Estimates, from a fitted model

For each compound: ML-estimated enthalpy of formation from the elements [eV/atom]; ML-estimated thermal conductivity [W/(m K)]; ML-estimated Debye temperature θ_D [K]
NaCoS2: -0.8, 4.64, 374
Cl4Li2Mg: -2.2, 1.85, 335
Mg$_{9}$Fe$_{2}$As$_{6}$O$_{27}$: -2.3, 3.82, 536
Ga$_{2}$SiO$_{5}$: -2.6, 6.5, 603
Ag$_{3}$AlO$_{3}$: -1.3, 1.56, 217
CsAuBr₃Cl₇: -0.66, 0.60, 114
FeAg7AsS7: -0.22, 0.323, 182
CeMn₂: -0.13, 5.5, 238
molybdenum monoxide (MoO): -1.4, 27.9, 489
Ba3La2As4O16: -2.6, 1.79, 352
Cs$_{2}$MoSe$_{4}$: -1.0, 0.77, 117
NaH$_{2}$NO$_{3}$ [P2$_{1}$/c, monoclinic]: -0.9, 1.40, 321
B6Ce23: -0.19, 8.5, 170
Tl$_{4}$PbCl$_{6}$: -1.1, 0.317, 124
In3Zr5: -0.42, 4.33, 266
K$_{1.7}$Rb$_{0.3}$MoO$_{4}$: -2.2, 1.56, 253
Mg$_{5}$N$_{3}$: -0.9, 11.5, 741
YCl$_{3}$O$_{8}$: -0.75, 2.27, 262
LiSb: -0.44, 6.8, 217
CoSCl: -0.73, 5.7, 271
CsTcO4: -1.8, 1.55, 170
Li5Al3F14: -3.6, 5.1, 562
Li$_{4}$FeSe$_{4}$: -1.0, 2.16, 240
Dy$_{2}$WO$_{6}$: -3.3, 2.73, 404
Ta$_{4}$Ti$_{2}$O$_{11}$ [P$\bar{1}$, triclinic]: -3.0, 3.26, 473
Li3Ga: -0.21, 37.5, 327
Cu$_{7}$Ag$_{6}$: 0.05, 317, 264
MnSn$_{3}$: -0.06, 10.4, 233
lutetium(III) bromide (LuBr$_{3}$): -2.1, 1.48, 136
SmSr$_{2}$: 0.02, 5.4, 144
RbC [I4$_{1}$/acd, tetragonal]: 0.00, 2.10, 162
Ti$_{3}$N: -1.1, 14.7, 497